Hf2ReB2 (space group P4/mbm) was studied in ML-DFT (r2SCAN), where its resistivity ρ at 300 K equals 12.5 μΩ cm. Bi6 Pb3 Te12 Zr2 (space group No. 164) was studied in ML-DFT (r2SCAN), where its resistivity ρ at 300 K equals 176 μΩ cm. Cu1 Ir1 P1 (space group No. 109) was studied in ML-PBEsol + spin-orbit coupling, where its resistivity ρ at 300 K equals 42.2 μΩ cm. PdAl3 (space group Pnma) was studied in ML-DFT (r2SCAN), where its resistivity ρ at 300 K equals 15.3 μΩ cm.